P42/nmc ZrO2(100) on Pnma Sb2Se3(100) / ML-r2SCAN+rVV10 (remark: this method failed a lab check) / work of separation 0.51 J/m²